# Surrogate-model predictions for real and hypothetical materials (not simulated directly)

ML-r²SCAN+rVV10 with HSE06 band edges run on SrZrO3(010) [Pnma]/BaPdS2(110) [Cmcm] heterostructure finished: VBO (SrZrO3 − BaPdS2) = -2.21 eV
ML-r²SCAN run on crystalline Ti on amorphous HfSiO4 with 2 O/nm² between them (remark: a learned potential made the glass) finished: unrelaxed W_ad = 3.20 J/m^2
ML-r²SCAN run on tetragonal LiY2PSe2 (I-4m2, #119) finished: shear modulus μ = 44.6 GPa
ML-r²SCAN+rVV10 run on orthorhombic U14Mn21Se20 (Pnma, #62) finished: predicted VBM–CBM gap = 0.00 eV
ML-r²SCAN+rVV10 run on glassy indium-germanium-tellurium-selenium (28 at.% In, 18 at.% Ge, 15 at.% Te and 39 at.% Se) (remark: a learned potential made the glass) finished: gravimetric density = 5.46 g cm⁻³
ML-r²SCAN run on tetragonal BaHo2PtO5 (P4/mbm, #127) finished: mean linear CTE at 300 K = 10.9 ×10⁻⁶ K⁻¹
ML-r²SCAN run on orthorhombic YMg14Mn (Amm2, #38) finished: compression modulus = 40.5 GPa
ML-r²SCAN run on orthorhombic Ca3Nb2O8 (Cmce, #64) (remark: without LO-TO splitting) finished: highest phonon wavenumber at q = 0 (without LO–TO splitting) = 873 1/cm
ML-r²SCAN run on cubic Ca3AlN (Pm-3m, #221) finished: intrinsic resistivity at 300 K = 36.5 micro-ohm cm
ML-r²SCAN run on tetragonal Sc5Rh3(001) surface (I4/mcm, #140) finished: work function Φ = 3.49 eV
ML-r²SCAN run on cubic YPdZnIn(110) surface (F-43m, #216) finished: surface energy = 1.11 J/m^2
ML-r²SCAN+rVV10 run on glassy (Y0.83B0.17)2O3 (remark: a learned potential made the glass) finished: formation energy per atom = -3.66 eV/atom
ML-r²SCAN+rVV10 with HSE06 band edges run on Zn(0001)/CaZrO3(001) stack finished: φ_Bn = 1.73 eV
ML-HSE run on tetragonal KNaAl2Te2S2 (P4212, #90), Al(Na) (remark: further charges may be stable) finished: (+/0) CTL above the VBM = 1.80 eV
ML-r²SCAN+rVV10 run on rhombohedral BiHF2 (R3, #146) finished: predicted VBM–CBM gap = 4.19 eV
ML-r²SCAN run on Sm3Si2O6Br5 (C2/m), neutral Si vacancy, Si-rich finished: E_form = 12.16 eV
ML-HSE run on amorphous La51Sb49 oxynitride with 22% N (remark: a learned potential made the glass) finished: predicted E_g including tail states = 3.32 eV
ML-r²SCAN+rVV10 with HSE06 band edges run on Pb(111)/rutile-type SiO2(100) stack finished: φ_Bn = 1.69 eV
ML-r²SCAN+rVV10 run on ZrSiS(001) [P4/nmm] on top of CaBeTe2(100) [P-4m2] [zincblende (110)] (remark: this method failed a lab check) finished: work of separation W_sep = 0.31 J/m^2
ML-r²SCAN run on tetragonal Y5BS4(110) surface (I4/m, #87) finished: work function Φ = 2.27 eV
ML-r²SCAN run on cubic TiMg6Al (Fm-3m, #225) finished: E_form = 0.04 eV/atom
ML-HSE run on rhombohedral CdGa4As4S (R3m, #160), Ir(Ga) (remark: further charges may be stable) finished: (0/-) CTL above the VBM = 0.83 eV
ML-r²SCAN run on tetragonal MgSnN2 (I41/amd, #141) finished: shear modulus μ = 132 GPa
ML-r²SCAN run on orthorhombic AlCr2Ge3O5(001) surface (Immm, #71) finished: surface energy = 0.55 J/m^2